SrLaIrSn in Pnma, (112) surface / ML-RPBE / N adsorption energy (RPBE) -0.86 eV
NaYbSe2 (32-51) surface in No. 166 / ML-r2SCAN / electron work function 5.13 eV
Bi2OSe2 in No. 12 / ML-r2SCAN / E_form -0.70 eV atom⁻¹
MgSe2 in No. 205 / ML-r2SCAN+rVV10 / static relative permittivity 9.9
CdGeAsP in No. 9, Ga_Cd center / ML-DD-RSH-CAM (remark: further charges may be stable) / ε(0/-) − Ev 1.33 eV
ZnSi3Ag2SnSe5 in No. 156 / ML-r2SCAN / hole eff. mass 0.43 m_0
Ni3Sc2O6 in C2/m / ML-r2SCAN+U / shear modulus G 89 GPa
orthorhombic BaTiO3(100) covered by hexagonal AlN(11-20) / ML-r2SCAN+rVV10 with HSE06 band edges / Ev(AlN) - Ev(BaTiO3) 0.96 eV
S solute in Pt at 600 K / ML-r2SCAN / segregation free energy at grain boundaries (ΔF_seg) -1.21 eV
ML PtSe2 on an Au(111) electrode / ML-r2SCAN+rVV10 with HSE06 band edges (remark: this method failed a lab check) / n-SBH 0.80 eV
InAlP2(001)–TiNi interface / ML-r2SCAN / γ_int -0.32 J m⁻²
Lu6Cr5Te11 (001) surface in No. 8 / ML-r2SCAN+rVV10 / specific surface energy 0.53 J m⁻²
R32 Ni3S2(10-11) on P21/c Pt5Se4(001) / ML-r2SCAN+rVV10 (remark: this method failed a lab check) / ideal work of separation (W_sep) 1.04 J m⁻²
P63/mmc Nb2GaC(0001) on Fm-3m CaO(100) / ML-r2SCAN+rVV10 (remark: this method failed a lab check) / ideal work of separation (W_sep) 1.09 J m⁻²
Cs2Mg(SO4)2·6H2O in No. 14 / ML-r2SCAN / E_form -1.50 eV atom⁻¹
InVO4 in Cmcm, (011) surface / an ML model of the study of adsorption in HSE06+D4 (starting from r2SCAN+rVV10's structures) / H adsorption energy (HSE06+D4) -0.40 eV
cubic Al(100) on an orthorhombic SrCaSn(101) substrate, fit 3 / ML-r2SCAN+rVV10 (remark: this method failed a lab check) / ideal work of separation (W_sep) 1.34 J m⁻²
BaGa2O4 in I-42d / ML-r2SCAN / electron effective mass 0.37 m_0
amorphous SiO2/HfO2 stack with an oxide layer whose cations are 50% indium and 50% niobium / ML-r2SCAN (remark: a learned potential made the glass; this method failed a lab check; the HfO2 is largely crystalline) / Vt shift -0.139 V
two-layer FeHfTe4 / ML-r2SCAN+rVV10 (remark: this method failed a lab check) / work of adhesion (Wad) 0.361 J m⁻²
Ir(001)/C-terminated MoC(0001) / ML-r2SCAN+rVV10 (remark: this method failed a lab check) / separation work 6.35 J m⁻²
CaBi2O4 in No. 166 / ML-HSE06+D3 / high-frequency dielectric constant ε∞ 4.35
Ru(0001)/YF3(111) / ML-r2SCAN+rVV10 with HSE06 band edges / n-SBH 4.17 eV
NaScO2(SeO4)·3H2O in P21 / ML-r2SCAN / electron effective mass 0.70 m_0